Q: What does ML-HSE06 give for a Sr monovacancy (V_Sr) in BaSrMg₂Sb₂H₂ (space group P4/nmm) (remark: further charges may be stable)?
A: The transition level above valence band (0/-1) is 0.10 eV.

Q: What does ML-r2SCAN with HSE06 band edges give for the S self-interstitial (Sᵢ) in ZnSCN (space group P6₃mc) (remark: further charges may be stable)?
A: The transition level above valence band (0/-1) is 2.29 eV.

Q: What does ML-HSE06 give for a F monovacancy (V_F) in Na₅La₄Ge₄O₁₆F (space group I4̄) (remark: further charges may be stable)?
A: The transition level above valence band (0/-1) is 5.44 eV.

Task: estimate the ML-HSE06 result for substitutional Fe on the S site (Fe_S) in barium sulphate (space group I4₁/amd) (remark: further charges may be stable).
Answer: transition level above valence band (0/-1) 2.33 eV

Task: estimate the ML-HSE06 result for substitutional W on the As site (W_As) in aluminium arsenide (space group P6₃mc) (remark: further charges may be stable).
Answer: transition level above valence band (0/-1) 1.02 eV

Q: What does ML-r2SCAN with HSE06 band edges give for a F monovacancy (V_F) in Al₂GeS₄F₂ (space group Pnma) (remark: further charges may be stable)?
A: The transition level above valence band (0/-1) is 3.28 eV.

Task: estimate the ML-DD-RSH-CAM result for substitutional P on the S site (P_S) in zinc blende magnesium monosulfide (remark: further charges may be stable).
Answer: transition level above valence band (0/-1) 2.82 eV

Task: estimate the ML-HSE06 result for substitutional Ni on the Mg site (Ni_Mg) in magnesium monoxide (space group P6₃mc) (remark: further charges may be stable).
Answer: transition level above valence band (0/-1) 4.89 eV

Q: What does ML-HSE06 give for Al on Sn's site in CdSnAsP (space group I212121) (remark: further charges may be stable)?
A: The transition level above valence band (0/-1) is 0.02 eV.

Q: What does ML-DD-RSH-CAM give for an Al monovacancy (V_Al) in Al₂SiTe (space group C2/m) (remark: further charges may be stable)?
A: The transition level above valence band (0/-1) is 0.53 eV.

Task: estimate the ML-HSE06 result for As on Te's site in CdTe (space group F-43m) (remark: further charges may be stable).
Answer: transition level above valence band (0/-1) 0.25 eV

Task: estimate the ML-r2SCAN with HSE06 band edges result for interstitial O in CaAl4O7 (space group C2/c) (remark: further charges may be stable).
Answer: transition level above valence band (0/-1) 2.45 eV

Q: What does ML-HSE06 give for substitutional Cu on the Ti site (Cu_Ti) in dialuminium titanium pentaoxide (space group Cmcm) (remark: further charges may be stable)?
A: The transition level above valence band (0/-1) is 1.45 eV.

Task: estimate the ML-r2SCAN with HSE06 band edges result for N on O's site in Ca6TiO8 (space group Fm-3m) (remark: further charges may be stable).
Answer: transition level above valence band (0/-1) 2.17 eV

Q: What does ML-r2SCAN with HSE06 band edges give for substitutional Mg on the Al site (Mg_Al) in dialuminum trisulfide (space group I4₁/amd) (remark: further charges may be stable)?
A: The transition level above valence band (0/-1) is 0.47 eV.

Task: estimate the ML-r2SCAN with HSE06 band edges result for substitutional Mg on the La site (Mg_La) in lanthanum orthoborate (space group P2₁/m) (remark: further charges may be stable).
Answer: transition level above valence band (0/-1) 1.25 eV

Task: estimate the ML-HSE06 result for substitutional W on the Hf site (W_Hf) in thallium hafnium selenide Tl₂HfSe₃ (space group P2₁/m) (remark: further charges may be stable).
Answer: transition level above valence band (0/-1) 0.58 eV

Task: estimate the ML-r2SCAN+rVV10 with HSE06 band edges result for substitutional Ru on the Mg site (Ru_Mg) in magnesium chromium sulfide Mg₂Cr₂S₅ (space group C2/m) (remark: further charges may be stable).
Answer: transition level above valence band (0/-1) 1.76 eV

Q: What does ML-r2SCAN with HSE06 band edges give for S on F's site in YF3 (space group R-3c) (remark: further charges may be stable)?
A: The transition level above valence band (0/-1) is 5.45 eV.

Task: estimate the ML-HSE06 result for substitutional F on the Se site (F_Se) in Sr₃Zr₂SnGe₂Se₁₂ (space group P1̄) (remark: further charges may be stable).
Answer: transition level above valence band (0/-1) 1.28 eV

Task: estimate the ML-r2SCAN result for substitutional Ti on the Hf site (Ti_Hf) in ferroelectric orthorhombic hafnium(IV) oxide (remark: further charges may be stable).
Answer: transition level above valence band (0/-1) 3.69 eV

Q: What does ML-r2SCAN+rVV10 with HSE06 band edges give for substitutional F on the Se site (F_Se) in Mg₂TeSe (space group Cm) (remark: further charges may be stable)?
A: The transition level above valence band (0/-1) is 2.39 eV.

Q: What does ML-r2SCAN with HSE06 band edges give for a Se-on-Y antisite (Se_Y) in strontium yttrium copper selenide SrYCuSe₃ (space group Pnma) (remark: further charges may be stable)?
A: The transition level above valence band (0/-1) is 0.77 eV.

Task: estimate the ML-HSE06 result for iron replacing dysprosium in B$_2$DyLiS$_5$ (space group Cm, no. 8) (remark: further charges may be stable; 4f levels left out).
Answer: transition level above valence band (0/-1) 1.10 eV